Estimates, from a fitted model

For each compound: ML-estimated Debye temperature [K]; ML-estimated volume per atom [Å³]; ML-estimated bulk modulus [GPa]; ML-estimated heat of formation [eV per atom]
KFeBiF6, 280, 15.2, 46.9, -2.59
HfGeAu [P-62m], 269, 17.7, 149, -0.59
Mo5P1.76B1.24, 484, 13.0, 277, -0.46
In2Rh, 267, 19.4, 109, -0.41
DyMg2.2Sc0.8, 279, 25, 46.4, -0.12
PrNi3C, 297, 13.2, 143, -0.35
In2.98Ag0.02Pd2 [P-3m1], 249, 19.6, 100, -0.57
ZrTaTe, 228, 22, 53, -0.64
Rb2Al3 [I4/mmm], 226, 32, 23.9, -0.07
TbSn3As3, 237, 25, 53, -0.50
Ca3NiSb2O9, 514, 11.9, 153, -2.42
Ni0.83Fe0.17S2, 430, 15.6, 88, -0.43
Nb2Al2PbCl2O8, 369, 15.7, 68, -2.69
CeFeC4, 423, 12.3, 119, -0.14
LaSr0.3Ba0.7NiO4 [I4/mmm], 365, 13.7, 123, -2.69
Mg(Sb3Ni)4, 260, 23, 82, -0.20
CeAgW2Se6, 194, 23, 53, -0.82
Sr0.788Ca0.197Mg0.007VO2.91 [Pm-3m], 591, 11.3, 178, -2.99
Pb0.4Bi0.6, 106, 32, 40.3, -0.05
NaV2Si2C, 544, 13.7, 120, -0.39
BaMg2N2, 447, 16.0, 82, -0.85
Cu9Pt2Y, 298, 13.7, 142, -0.24
NdNi2Pb [Fm-3m], 205, 18.9, 86, -0.40
LiOPd3, 254, 12.8, 135, -0.63